Estimated by a model fitted to DFT

Within ML-predicted r2SCAN+rVV10, orthorhombic ThS<sub>2</sub>(100) on a cubic BaZrO<sub>3</sub>(110) substrate is found to have a work of separation of 1.14 J/m².

hexagonal ZrB<sub>2</sub>(10-11) on a cubic Laves phase PrPt<sub>2</sub>(110) substrate was studied in ML-predicted r2SCAN+rVV10, where its work of separation equals 3.43 J/m².

Within ML-predicted r2SCAN+rVV10, D03 LaMg<sub>3</sub>(110) on a perovskite NdRhO<sub>3</sub>(100) substrate (remark: this method failed a lab check: work of separation) is found to have a work of separation of 3.84 J/m².

Within ML-predicted r2SCAN+rVV10, pyrite-type PdSb<sub>2</sub>(110) on an orthorhombic CaBr<sub>2</sub>(110) substrate (remark: this method failed a lab check: work of separation) is found to have a work of separation of 0.48 J/m².

hexagonal NbSi<sub>2</sub>(10-10) on a hexagonal TaSi<sub>2</sub>(10-10) substrate was studied in ML-predicted r2SCAN+rVV10, where its work of separation equals 4.62 J/m².

cubic NbC(100) on an ε-ZnO<sub>2</sub>H<sub>2</sub>(001) substrate was studied in ML-predicted r2SCAN+rVV10 (remark: this method failed a lab check: work of separation), where its work of separation equals 0.97 J/m².

fcc Pd(111) on a hexagonal Hf(0001) substrate was studied in ML-predicted r2SCAN+rVV10, where its work of separation equals 5.48 J/m².

rhombohedral LaCuO<sub>3</sub>(11-20) on a cubic RbCaF<sub>3</sub>(110) substrate was studied in ML-predicted r2SCAN+rVV10 (remark: this method failed a lab check: work of separation), where its work of separation equals 0.91 J/m².

Within ML-predicted r2SCAN+rVV10, orthorhombic Ni<sub>3</sub>B(001) on a trigonal CaCd<sub>2</sub>P<sub>2</sub>(10-11) substrate (remark: this method failed a lab check: work of separation) is found to have a work of separation of 2.4 J/m².

Within ML-predicted r2SCAN+rVV10, cubic LiCl(100) on an orthorhombic Ag<sub>2</sub>BaSnS<sub>4</sub>(001) substrate is found to have a work of separation of 0.31 J/m².

Pnma Fe3C(010) on Pnma CoB(001) was studied in ML-predicted r2SCAN+rVV10, where its work of separation equals 4.78 J/m².

Within ML-predicted r2SCAN+rVV10, P6/mmm YSi2(11-20) on Fm-3m Au(110) is found to have a work of separation of 2.52 J/m².